Compound; Symmetry; Case; Method; Remark; Result
ScCoPd4Ga2; P4/mmm; -; ML-r2SCAN; -; estimated energy band gap 0.0 eV
Cu3Al4PS6; R3; F_S, under the most favorable growth conditions for the defect; ML-r²SCAN+rVV10 with HSE06 band edges; further charges may be stable; formation energy with the Fermi level at midgap 2.1 eV
lanthanum indate; P63/mmc; -; ML-HSE06; -; estimated energy band gap 3.7 eV
interface between Nb3Os and BeTe (001); -; -; ML-r²SCAN with HSE06 band edges; this method failed a lab check; E_c − E_F at the interface 2.0 eV
ScPd2Sn2; Pmmn; (021) slab; ML-r²SCAN+rVV10; -; E_surf 1.3 J/m2
SrMoO4 (001) with a Hf (0001) overlayer; -; -; ML-r²SCAN+rVV10 with HSE06 band edges; -; E_c − E_F at the interface 0.6 eV
CsK2BP2; C2/c; (11-1) surface, from the bulk band edges; ML-r²SCAN+rVV10; -; ionization potential 3.0 eV
Mg13Ga2Se16; C2/m; -; ML-r2SCAN; -; bulk modulus B 62 GPa
interface between ScNi and AlP (001); -; -; ML-r2SCAN; -; areal energy density of the interface -0.4 J/m2
Hf3Zr11Ag4; Immm; -; ML-r2SCAN; -; bulk resistivity at room temperature 84 uOhm cm
Nb2PtCu; P4/nbm; -; ML-r2SCAN; -; estimated energy band gap 0.0 eV
Ca2GaNi4BiP3; Pm; -; ML-r2SCAN; -; bulk modulus B 97 GPa
K3Mg2SbO6; C2/m; -; ML-r2SCAN; -; r2SCAN high-frequency relative permittivity 3.1
RbLi3B4C4; P-3m1; -; ML-HSE06+D3; -; estimated energy band gap 1.1 eV
Ba3InBi3; Cmce; -; ML-r²SCAN, without spin-orbit coupling, over all directions; -; electron effective mass 0.5 m_0
Sr5Nb4O15; P-3m1; -; ML-HSEsol; without LO-TO splitting; highest optical phonon frequency at Γ 893 cm^-1
Ge2HfO6; P-62c; temperature: 300; ML-r2SCAN; -; isotopically pure average lattice thermal conductivity at 300 K (r2SCAN, BTE) 5 W m-1 K-1
RhIrCuSn; F-43m; -; ML-r2SCAN; -; ħω_p 5.4 eV
Na3Cu12Ag3As8S24; P21/c; -; ML-r2SCAN; without LO-TO splitting; highest optical phonon frequency at Γ 394 cm^-1
non-crystalline 34.3MgO·33.1SiO2·22.1TiO2·10.5Al2O3; -; -; an ML model of a learned potential; -; volumetric mass density 2.9 g/cc
NaGdSe2; R-3m; -; ML-r²SCAN+rVV10; -; enthalpy of formation -2.0 eV/atom
Zr4Al2Pd5Rh2; I4/mmm; -; ML-r2SCAN; -; ħω_p 3.6 eV
tetragonal Mo2B (001) on orthorhombic Ag2O3 (010); -; -; ML-r²SCAN+rVV10 with HSE06 band edges; this method failed a lab check; E_c − E_F at the interface 0.3 eV
AgPd7P2; I4/mmm; (103) slab; ML-r2SCAN; -; work function 4.7 eV
PO2; P4/ncc; absolute temperature 300 K; ML-r²SCAN+U; -; k_L (no isotope scattering) 5 W m-1 K-1
interface between HfNi2Ga and β-Ga2O3 (-201); -; -; ML-r²SCAN with HSE06 band edges; this method failed a lab check; E_c − E_F at the interface -0.2 eV
ZnSc2S4; Imma; -; ML-r2SCAN; -; estimated energy band gap 1.1 eV
single-layer GeS/Ag (100) interface; -; -; ML-r²SCAN+rVV10 with HSE06 band edges; this method failed a lab check; E_c − E_F at the interface 0.8 eV
Ti2HfO5S; I41md; (100) slab; ML-r2SCAN; -; ionization potential 6.8 eV
amorphous Zn70Sn22In8 oxide; -; -; ML-r²SCAN+rVV10; a learned potential made the glass; energy of formation ΔE_f -1.6 eV/atom
Tl3TaSeS3; R3m; -; ML-r²SCAN+rVV10; -; enthalpy of formation -0.8 eV/atom
Ag4RhIr6Ge6; Im-3m; -; ML-r2SCAN; -; enthalpy of formation -0.2 eV/atom